ML estimates for possibly hypothetical materials.

Calculations on Pd₂Sn₂S₁₅ (P1, no. 1) with ML-r²SCAN yield an average LTC at room temperature excluding isotope scattering, from r2SCAN Boltzmann transport calculations of 1.25 W/m·K.
With ML-r2SCAN+rVV10, we obtain for amorphous 75.9TiO₂–21.5WO₃–2.6Al₂O₃ (mol%) (remark: a learned potential made the glass) a Young's modulus of 90 GPa.
Calculations on In2Bi4O8S (P-1) with ML-r2SCAN+rVV10 yield an incompressibility of 50.6 GPa.
With ML-r2SCAN+rVV10, we obtain for a (112)-oriented surface of CsRbCaBr₄ (I4mm, no. 107) an ionisation energy of 6.19 eV.
With ML-r²SCAN, we obtain for MnPtAu₂ (I4/mmm, no. 139) a formation energy per atom of -0.32 eV atom⁻¹.
Calculations on rutile-structured SnO₂(110) covered by Mo(110) with ML-r2SCAN+rVV10 with HSE06 band edges yield a barrier height ΦBn of -0.38 eV.
With ML-r²SCAN, we obtain for NiAsO3 (P21/c) (remark: without LO-TO splitting) a top zone-centre optical mode of 854 cm^-1.
With ML-HSE06, we obtain for a (113)-oriented surface of ordered ZnSe₀.₂₅S₀.₇₅ (P4₂/mmc, no. 131) (from the bulk band edges) an ionisation energy of 6.51 eV.